Surrogate-model predictions

- alpha-quartz SiO2 (P3221), vacancy of O next to interstitial Cu: surrogate HSE06 hybrid DFT binding energy (positive if they attract) (v_O(0) + Cu_i(-1) → v_O–Cu_i(-1)) 0.89 eV
- 4H-SiC, Si–Sr complex (Si$_{C}$–Sr$_{Si}$): ML-predicted HSE06 hybrid DFT binding energy (positive if they attract) (Si_C(+1) + Sr_Si(+1) → Si_C–Sr_Si(+2)) 2.39 eV